# Properties predicted by machine learning for real and hypothetical materials (not calculations)

With ML-r²SCAN+rVV10, we obtain for hexagonal GaN(0001)A on a Pb2ZrTiO6(110) [perovskite (100)] substrate (remark: this method failed a lab check) a work of separation of 2.47 J/m².

Calculations on SrH2(011) on a BaNb2O6(010) substrate with ML-r²SCAN+rVV10 (remark: this method failed a lab check) yield a work of separation of 1.17 J/m².

With ML-r²SCAN+rVV10, we obtain for In(101) on a TmMg(100) substrate (remark: this method failed a lab check) a work of separation of 2.36 J/m².

Calculations on MgB2(0001) on an InSbS3(001) substrate with ML-r²SCAN+rVV10 (remark: this method failed a lab check) yield a work of separation of 1.66 J/m².

With ML-r²SCAN+rVV10, we obtain for Ni3N(11-21) on a Cr5B3(001) substrate, lattice match 4 (remark: this method failed a lab check) a work of separation of 5.50 J/m².

With ML-r²SCAN+rVV10, we obtain for trigonal SiO2(01-11) on a CuGaS2(101) substrate (remark: this method failed a lab check) a work of separation of 1.29 J/m².

Calculations on P63/mmc Pt2B(10-10) on Imma MgB7(010) with ML-r²SCAN+rVV10 (remark: this method failed a lab check) yield a work of separation of 3.17 J/m².

Calculations on Ag2BaGeS4(001) on a ScAlN2(110) [wurtzite (10-10)] substrate with ML-r²SCAN+rVV10 (remark: this method failed a lab check) yield a work of separation of 1.01 J/m².

With ML-r²SCAN+rVV10, we obtain for Ti5Si4(001) on a SrTiO3(100) substrate (remark: this method failed a lab check) a work of separation of 2.33 J/m².

Calculations on Pt(111) on an AgInSe2(110) substrate with ML-r²SCAN+rVV10 (remark: this method failed a lab check) yield a work of separation of 1.79 J/m².

Calculations on Ag(111) on a ScPt(111) substrate with ML-r²SCAN+rVV10 (remark: this method failed a lab check) yield a work of separation of 2.30 J/m².

With ML-r²SCAN+rVV10, we obtain for BaCl2(001) on a CsS(011) substrate (remark: this method failed a lab check) a work of separation of 0.39 J/m².